Neural-network predictions for known or invented materials (not first-principles results)

With ML-DFT (r2SCAN), we obtain for GaAl8 (I4/mmm) a reflectivity for light of wavelength 450 nm of 90.8 %.
Calculations on orthorhombic SnIn2Au3 (Immm) with ML-DFT (r2SCAN) yield a reflectivity for light of wavelength 450 nm of 83.5 %.